{"formula": "non-crystalline Ga7Ge14As18Te53Se8", "xc": "ML-HSE", "remark": "a learned potential made the glass", "estimated bandgap energy with band tails omitted [eV]": 1.4}
{"formula": "non-crystalline (Y2O3)0.86(La2O3)0.14", "xc": "ML-r²SCAN", "remark": "a learned potential made the glass", "estimated E_g including tail states [eV]": 3.8}
{"formula": "non-crystalline Si24Te17Se59", "xc": "ML-r²SCAN+D3", "remark": "a learned potential made the glass", "estimated bandgap energy with band tails omitted [eV]": 1.7}
{"formula": "non-crystalline Ge15As12S73", "xc": "ML-HSE", "remark": "a learned potential made the glass", "estimated bandgap energy with band tails omitted [eV]": 3.1}